Estimates, from a fitted model

# ML-estimated direct band-gap energy [electron volts]; ML-estimated thermal conductivity [W/(m K)]; ML-estimated linear thermal expansion coefficient [10⁻⁶ K⁻¹]
Yb1.6Fe0.4O3 is 2.60, 3.8, 8.4
Ba4SrO5 is 3.93, 1.4, 15.9
SnBa2RbS4Cl is 3.76, 0.8, 20.2
Sn0.9Lu0.1S is 1.23, 0.74, 15.4
O3H18N3Bi2F9 is 5.90, 0.9, 25.4
SnAlAgS4 is 2.65, 0.8, 8.8
ZrCaSr6Br3N5 is 2.87, 1.4, 14.3
K2NiC2 is 2.02, 3.1, 23.2